Machine-learning estimates, not calculations

compound; functional; remark; result
Fm-3m CaF2(110) on R3m RbIO3(11-20); surrogate r2SCAN+rVV10; -; work per unit area to separate the interface into two free surfaces 0.5 J/m2
ditungsten carbide (101) [Pbcn] deposited on molybdenum ditelluride (001) [P2_1/m]; surrogate r2SCAN+rVV10; -; work per unit area to separate the interface into two free surfaces 2 J/m2
rhodium(001) on a titanium disilicide (111) (C49 type) substrate; surrogate r2SCAN+rVV10; this method has passed no lab check, and failed one on pairs that react; reversible work per unit area to separate the interface into two free surfaces 4.9 J/m2
zirconium molybdate (20-1) [C2/c] deposited on calcium iodide (0001) [P-3m1]; surrogate r2SCAN+rVV10; -; work per unit area to separate the interface into two free surfaces 0.3 J/m2
Nb4AlC3(0001) [P6_3/mmc] deposited on SiC2N4(111) [Pn-3m]; surrogate r2SCAN+rVV10; this method failed a lab check: work of separation; work per unit area to separate the interface into two free surfaces 2 J/m2
Pm-3m RuAl(100) on P42/mnm CoGa3(100); surrogate r2SCAN+rVV10; -; work per unit area to separate the interface into two free surfaces 4.6 J/m2
FeNi3(111) [Pm-3m] deposited on Y5Ge3(0001) [P6_3/mcm]; surrogate r2SCAN+rVV10; -; work per unit area to separate the interface into two free surfaces 2.9 J/m2
tungsten disilicide (101) [I4/mmm] deposited on alumina(0001) [R-3c]; surrogate r2SCAN+rVV10; this method failed a lab check: work of separation; work per unit area to separate the interface into two free surfaces 1.5 J/m2
dinickel boride (101) [I4/mcm] deposited on copper diselenide (001) [Pnnm]; surrogate r2SCAN+rVV10; -; work per unit area to separate the interface into two free surfaces 2.4 J/m2
Imm2 Cu2GeTe3(101) on R-3m Ba3Nb2O8(0001); surrogate r2SCAN+rVV10; this method failed a lab check: work of separation; work per unit area to separate the interface into two free surfaces 0.4 J/m2
Ti5Te4(100) [I4/m] deposited on titanium digermanide (111) [Fddd]; surrogate r2SCAN+rVV10; -; work per unit area to separate the interface into two free surfaces 1.1 J/m2
Fd-3m LaPt2(111) on Fd-3m YRh2(111); surrogate r2SCAN+rVV10; -; work per unit area to separate the interface into two free surfaces 3.9 J/m2